Machine-learning estimates, not calculations

Calculations on P63/mmc Nb2GaC(0001) on I-42d CdGeAs2(110) with surrogate r2SCAN+rVV10 (remark: this method failed a lab check: work of separation) yield a work of separation of 3.1 J/m².

With surrogate r2SCAN+rVV10, we obtain for a Co₂MnGa(110)/tantalum monoboride (010) stack a work of separation of 5 J/m².

With surrogate r2SCAN+rVV10, we obtain for a Ho₂O₂Se(0001)/bismuth oxyselenide (112) stack a work of separation of 0.7 J/m².

Calculations on P42/mnm CoGa3(001) on Pm-3m TmIn3(100) with surrogate r2SCAN+rVV10 yield a work of separation of 2.4 J/m².

Calculations on R-3m Bi(0001) on Fd-3m ZrMo2(111) with surrogate r2SCAN+rVV10 yield a work of separation of 2.3 J/m².

Calculations on a ruthenium(101̄0)/calcium carbonate (101̄4) stack with surrogate r2SCAN+rVV10 (remark: this method failed a lab check: work of separation) yield a work of separation of 1 J/m².

With surrogate r2SCAN+rVV10, we obtain for CuAu(101) on top of Sc-terminated scandium diboride (112̄1) (aluminium diboride structure) (remark: this method has passed no lab check, and failed one on pairs that react) a work of separation of 2.4 J/m².

With surrogate r2SCAN+rVV10, we obtain for lead(001) on top of Pt-terminated PtCoO₂(0001) (delafossite structure) (remark: this method has passed no lab check, and failed one on pairs that react) a work of separation of 3.4 J/m².

Calculations on a cobalt monogermanide (100)/iridium trifluoride (011̄2) stack with surrogate r2SCAN+rVV10 (remark: this method failed a lab check: work of separation) yield a work of separation of 1.7 J/m².

With surrogate r2SCAN+rVV10, we obtain for a nickel(II) sulfide (112̄0)/molybdenum disilicide (101) stack a work of separation of 2.1 J/m².

Calculations on copper(001) on top of strontium orthotitanate (001) (K2NiF4 structure) with surrogate r2SCAN+rVV10 (remark: this method failed a lab check: a work of adhesion's change between two substrates) yield a work of separation of 1.1 J/m².

Calculations on a ZrRh₃(111)/InSbS₃(001) stack with surrogate r2SCAN+rVV10 (remark: this method failed a lab check: work of separation) yield a work of separation of 2.1 J/m².